Values estimated by a neural network for materials that may not exist.

We ran ML-r2SCAN with HSE06 band edges on a SrVO₃/β-Ga₂O₃(001) Schottky junction (remark: this method failed a lab check) and found that its electron barrier is 0.5 eV.

We ran ML-r2SCAN with HSE06 band edges on a Nb₃Pb/ZnO(101̄0) Schottky junction (remark: this method failed a lab check) and found that its electron barrier is -0.1 eV.

When a TiNi₃/GaN(0001) Schottky junction is calculated with ML-r2SCAN with HSE06 band edges (remark: this method failed a lab check), the electron barrier is 1.1 eV.

When an Yb₃Ge₅/O-terminated diamond(111) Schottky junction is calculated with ML-r2SCAN with HSE06 band edges (remark: this method failed a lab check), the electron barrier is 4.2 eV.

We ran ML-r2SCAN with HSE06 band edges on a NbRh₃/GaP(001) Schottky junction (remark: this method failed a lab check) and found that its electron barrier is 1.1 eV.

We ran ML-r2SCAN with HSE06 band edges on a TiCr₂/AlP(001) Schottky junction (remark: this method failed a lab check) and found that its electron barrier is 0.6 eV.

When a VIr₃/ZnTe(001) Schottky junction is calculated with ML-r2SCAN with HSE06 band edges (remark: this method failed a lab check), the electron barrier is 1.5 eV.

We ran ML-r2SCAN with HSE06 band edges on a CuS₂/AlGaSb₂(001) Schottky junction (remark: this method failed a lab check) and found that its electron barrier is 0.4 eV.

When an Y₂C/In₂AsP(110) Schottky junction is calculated with ML-r2SCAN with HSE06 band edges (remark: this method failed a lab check), the electron barrier is -0.2 eV.

We ran ML-r2SCAN with HSE06 band edges on a ScNi/InAlAs₂(001) Schottky junction (remark: this method failed a lab check) and found that its electron barrier is 0.2 eV.

When a Ru₂B₃/Ga₂AsSb(001) Schottky junction is calculated with ML-r2SCAN with HSE06 band edges (remark: this method failed a lab check), the electron barrier is 0.1 eV.

We ran ML-r2SCAN with HSE06 band edges on PdIn on AlGaN2(0001) (remark: this method failed a lab check) and found that its electron barrier is 1.7 eV.